Approximate values from a learned model for real and hypothetical materials:

Calculations on sulfuric acid (P-1) with ML-r2SCAN yield a bulk modulus of 14 GPa.
Calculations on MgY2GeO6 (R-3) with ML-r2SCAN yield a bulk modulus of 170 GPa.
Calculations on Be6Zn2TeSe2S5 (P-4m2) with ML-r2SCAN yield a bulk modulus of 81 GPa.
Calculations on AgSc3SiO7 (P6_3) with ML-r2SCAN yield a bulk modulus of 150 GPa.